Neural-network predictions for known or invented materials (not first-principles results):

Task: estimate the ML-r2SCAN+rVV10 result for MgSr2RaS4 (space group P2/m, No. 10) (remark: without LO-TO splitting).
Answer: ω_max(Γ) 290 cm⁻¹

Task: estimate the ML-r2SCAN+U result for In2Yb2O7 (space group P2, No. 3) (remark: without LO-TO splitting).
Answer: ω_max(Γ) 730 cm⁻¹

Q: What does ML-DFT (r2SCAN) give for PrRh2Ge2 (space group I4/mmm) (remark: without LO-TO splitting)?
A: The ω_max(Γ) is 255 cm⁻¹.

Q: What does ML-r2SCAN+rVV10 give for cesium tetrabromogallate (space group C2, No. 5) (remark: without LO-TO splitting)?
A: The ω_max(Γ) is 274 cm⁻¹.

Task: estimate the ML-r2SCAN+rVV10 result for ZnBeSe2 (space group I-42d, No. 122) (remark: without LO-TO splitting).
Answer: ω_max(Γ) 516 cm⁻¹

Q: What does ML-DFT (r2SCAN) give for Lu3Tl3Hg3TeSe8 (space group Cm, No. 8) (remark: without LO-TO splitting)?
A: The ω_max(Γ) is 197 cm⁻¹.

Task: estimate the ML-DFT (r2SCAN) result for K2Na3Ca3Sc2Au20 (space group C2/m, No. 12) (remark: without LO-TO splitting).
Answer: ω_max(Γ) 212 cm⁻¹

Q: What does ML-DFT (r2SCAN) give for TlAgPb2O6 (space group C2/c) (remark: without LO-TO splitting)?
A: The ω_max(Γ) is 578 cm⁻¹.

Q: What does ML-r2SCAN+rVV10 give for CsI (space group Fm-3m) (remark: without LO-TO splitting)?
A: The ω_max(Γ) is 105 cm⁻¹.

Task: estimate the ML-DFT (r2SCAN) result for LaYCo2 (space group P-6m2, No. 187) (remark: without LO-TO splitting).
Answer: ω_max(Γ) 219 cm⁻¹

Q: What does ML-r2SCAN+U give for FeRh3S6 (space group R3, No. 146) (remark: without LO-TO splitting)?
A: The ω_max(Γ) is 376 cm⁻¹.

Task: estimate the ML-DFT (r2SCAN) result for Li4La2Si3 (space group I4mm, No. 107) (remark: without LO-TO splitting).
Answer: ω_max(Γ) 463 cm⁻¹

Q: What does ML-r2SCAN+U+rVV10 give for MgCr2F12 (space group P-1) (remark: without LO-TO splitting)?
A: The ω_max(Γ) is 773 cm⁻¹.

Task: estimate the ML-DFT (r2SCAN) result for SrAg2F8 (space group I-4) (remark: without LO-TO splitting).
Answer: ω_max(Γ) 597 cm⁻¹

Task: estimate the ML-r2SCAN+rVV10 result for Cd5TeS4 (space group R3m, No. 160) (remark: without LO-TO splitting).
Answer: ω_max(Γ) 296 cm⁻¹

Q: What does ML-r2SCAN+rVV10 give for La4PdS7 (space group C2/m) (remark: without LO-TO splitting)?
A: The ω_max(Γ) is 338 cm⁻¹.

Task: estimate the ML-DFT (r2SCAN) result for NaLi7Th2AgSb2O5 (space group P2_1/m, No. 11) (remark: without LO-TO splitting).
Answer: ω_max(Γ) 637 cm⁻¹

Q: What does ML-r2SCAN+rVV10 give for manganese disulfide (space group Pa-3, No. 205) (remark: without LO-TO splitting)?
A: The ω_max(Γ) is 475 cm⁻¹.

Q: What does ML-r2SCANh give for nickel molybdate (space group Cm, No. 8) (remark: without LO-TO splitting)?
A: The ω_max(Γ) is 950 cm⁻¹.

Q: What does ML-r2SCAN+rVV10 give for calcium nitride chloride (space group R-3m, No. 166) (remark: without LO-TO splitting)?
A: The ω_max(Γ) is 457 cm⁻¹.

Q: What does ML-r2SCAN+rVV10 give for K2Y2HfSe6 (space group C2/m) (remark: without LO-TO splitting)?
A: The ω_max(Γ) is 218 cm⁻¹.

Task: estimate the ML-r2SCAN+rVV10 result for CaHg3Te4 (space group Pmn2_1, No. 31) (remark: without LO-TO splitting).
Answer: ω_max(Γ) 195 cm⁻¹

Q: What does ML-hybrid DFT (HSE06) give for YTaS4 (space group I4_1md, No. 109) (remark: without LO-TO splitting)?
A: The ω_max(Γ) is 396 cm⁻¹.

Q: What does ML-DFT (r2SCAN) give for CeSn2Ge3S12 (space group I-4) (remark: without LO-TO splitting)?
A: The ω_max(Γ) is 406 cm⁻¹.